Rough figures, taken from calculations and perturbed at random

| Compound | Space group | System | Theory | Remark | Result |
|---|---|---|---|---|---|
| AlN | - | defect pair of O replacing N and Si replacing Al (ON–SiAl) | approximate HSE06 hybrid DFT | - | acceptor ionization energy (−1/0) 5.69 eV |
| rutile SnO2 | P42/mnm | Al on Sn's site next to Al on Sn's site | approximate HSE06 hybrid DFT | - | binding energy of the complex (energy released on pairing) for (Al_Sn-Al_Sn) (q = -1) from Al_Sn (q = -1) + Al_Sn (q = 0) 0.45 eV |
| 4H-SiC | - | defect pair of Mg replacing Si and Mg replacing Si (MgSi–MgSi) | approximate HSE06 hybrid DFT | Mg_Si–Mg_Si can rearrange into a lower defect | (−3/−2) defect level above the top of the valence band 1.15 eV |
| tetragonal SrTiO3 | I4/mcm | F on O's site next to a vacancy of Sr | approximate HSE06 hybrid DFT | sensitive to the host's soft mode; the perfect host can distort, which the reference lacks | binding energy of the complex (energy released on pairing) for (F_O-V_Sr) (q = -1) from F_O (q = +1) + V_Sr (q = -2) -0.13 eV |
| hcp Co | #194 | diffusion of Co-site Mo via Co vacancies | approximate r2SCAN meta-GGA | - | ΔEm for 3D migration 0.27 eV |
| hafnon (HfSiO4) | - | defect pair of B replacing Si and P replacing Si (BSi–PSi) | approximate HSE06 hybrid DFT | - | binding energy of the complex (energy released on pairing) for (B_Si-P_Si) (q = -2) from B_Si (q = -1) + P_Si (q = -1) -0.21 eV |
| Si | - | defect pair of a substitutional As dopant and a substitutional C dopant (AsSi–CSi) | approximate HSE06 hybrid DFT | - | binding energy of the complex (energy released on pairing) for neutral defects -0.06 eV |
| bixbyite In2O3 | - | defect pair of Ga replacing In and Ga replacing In (GaIn–GaIn) | approximate HSE06 hybrid DFT | - | binding energy of the complex (energy released on pairing) for (Ga_In-Ga_In) (q = +1) from Ga_In (q = 0) + Ga_In (q = +1) 0 eV |